Estimates from a network trained on simulations for possibly hypothetical materials (not simulated directly)

ML-r2SCAN+rVV10 run on Ac2GeAt2 (space group No. 166) finished: hole mass = 1.44 m_e
ML-r²SCAN run on LuTa in contact with amorphous HfSiO4, interfacial oxygen 7 nm⁻² (remark: a learned potential made the glass) finished: unrelaxed work of separation = 2.53 J/m²
ML-HSE run on K12PdTi11S30 (space group P1), (110) surface, from the bulk band edges finished: ionization energy = 5.32 eV
ML-r²SCAN run on a-SiAlYOx (Si:Al:Y = 74:16:10) (remark: a learned potential made the glass) finished: estimated gap with tail states = 4.81 eV
ML-r²SCAN run on Th3Zr3Mn3As5S9 (space group No. 38) finished: formation energy = -1.50 eV/atom
ML-r2SCAN+rVV10 with HSE06 band edges run on interface between Zn(0001) and CaSnO3(001) finished: electron barrier = 0.61 eV
ML-HSE06+SOC run on Al0.8125Ga0.1875P/Al0.8125Ga0.1875Sb on InAs(001) (remark: this method failed a lab check) finished: hole barrier from the first layer into the second = -0.60 eV
ML-vdW-DF-cx run on Cu3Pd2Se4Te12 (space group No. 10) finished: formation energy = -0.11 eV/atom
ML-r2SCAN+U run on Cu2WO4 (space group C2/c) finished: static dielectric constant = 12.8
ML-r2SCAN with hybrid band edges run on amorphous La0.6P0.4O1.5 on GaN (remark: a learned potential made the glass; this method failed a lab check) finished: electron barrier = 2.75 eV
ML-r2SCAN+rVV10 run on a-Ta–Se (23 at.% Ta and 77 at.% Se) (remark: a learned potential made the glass) finished: Young's modulus = 25.5 GPa
ML-r2SCAN+rVV10 run on Sc5Si2S3 (space group No. 12), (11-1) surface finished: work function = 3.57 eV
an ML model of the study of adsorption in HSE06+D4 (starting from r2SCAN+rVV10's structures) run on BiSbSe4 (space group P-1), (100) surface finished: adsorption energy of CO by HSE06+D4 = -0.13 eV
ML-r²SCAN run on Ho3Ir2Sn4 (space group No. 51) finished: bulk modulus = 97 GPa
ML-r2SCAN+U and HSE06 run on inverse trirutile Mn2TeO6 (space group No. 136) finished: static dielectric constant = 13.8
ML-r2SCAN+rVV10 run on Y6MgSi2S14 (space group No. 143), Si_Mg + Mg_Si antisite pair, charge: 0 finished: energy to exchange two nearby atoms = 2.37 eV
ML-r2SCAN+rVV10 run on RbZn4As2P (space group No. 123) finished: mean lattice thermal conductivity with one isotope of each element at 300 K by the Boltzmann equation in r2SCAN = 1.82 W/(m K)
ML-r²SCAN run on Zr (space group No. 194), Ga as a dilute alloying solute finished: heat of solution from its element = -0.88 eV
ML-r2SCAN+U run on V3Fe14P11O48 (space group P4/nbm) finished: hole mass = 32.2 m_e
ML-r²SCAN run on La3LuO6 (space group R3) finished: static dielectric constant = 19.5
ML-r²SCAN run on MnPd5 (space group No. 65) finished: phonon-limited resistivity at 300 K = 9.6 μΩ cm
ML-r2SCAN+rVV10 with HSE06 band edges run on P63/mmc PtSb(10-11) on Pbcn CaNb2O6(100), fit 2 (remark: this method failed a lab check) finished: electron barrier = 2.32 eV
ML-r2SCAN+rVV10 with HSE06 band edges run on Hf2TiS6 (space group No. 12), Al-on-Hf substitution (remark: further charges may be stable) finished: transition level above valence band (0/-1) = 0.04 eV
ML-r²SCAN run on ZrAg3 (space group No. 59), (011) surface finished: work function = 4.39 eV
ML-r²SCAN run on Al31Ge16SbS16 (space group No. 3), neutral missing Ge atom, Ge-rich growth conditions finished: formation energy = 2.16 eV
ML-r²SCAN run on GePu2O6 (space group No. 9), Ge_Pu + Pu_Ge antisite pair, charge: 0 finished: energy to exchange two nearby atoms = 2.64 eV
ML-r2SCAN with HSE06 band edges run on double perovskite Ba2ZnMoO6, Pm-on-Zn substitution, under the most favorable growth conditions for the defect (remark: further charges may be stable) finished: formation energy with Fermi level in mid gap = -0.36 eV
ML-r2SCAN+U run on CaCrP2O7 (space group P-1) finished: estimated band gap = 2.59 eV
ML-r²SCAN run on Y4Ta3MnC5 (space group No. 164), (0001) surface finished: work function = 3.72 eV
ML-r²SCAN run on Rh3La in contact with amorphous HfO2 (remark: a learned potential made the glass) finished: unrelaxed work of separation = 2.65 J/m²
ML-r²SCAN run on CoRh3Bi8 (space group No. 1), (001) surface finished: surface energy = 0.67 J/m2
ML-r2SCAN+rVV10 with HSE06 band edges run on TlCoHfS3 (space group No. 11), native S interstitial, under the most favorable growth conditions for the defect (remark: further charges may be stable) finished: formation energy with Fermi level in mid gap = 1.43 eV